Approximate values: calculated results with some random noise added.

Here the segregation energy per defect for a Σ = 9 (114) CSL boundary in copper (second configuration) doped interstitially with S at site 2 is given by approximate r2SCAN meta-GGA as 0.1 eV.
The table lists the approximate LDA (VASP, on a learned potential's structure, mesh ang: 40) segregation energy per defect for the S-doped Ru (11-22) grain boundary (dopant at interstitial position 1, small-volume Ru site vacant) as -1.73 eV.
Property: segregation energy per defect; system: Ir Σ7(123) GB + P_i (site 2) + C_i (site 3); approximate LDA (VASP, on a learned potential's structure, grain ang: 13, mesh ang: 32, relaxed ang: 9) value: -1.1 eV.
Checked the approximate r2SCAN (Ansatz, relaxing) segregation energy per defect for Co Σ7(123) GB + S_i (site 1) + P_i (site 2) and got about -1.5 eV.
